# Neural-network predictions (not first-principles results)

## Mo2PdB (space group P63/mmc)
ML-r²SCAN results
reflectance R(λ_dip): 52.9 %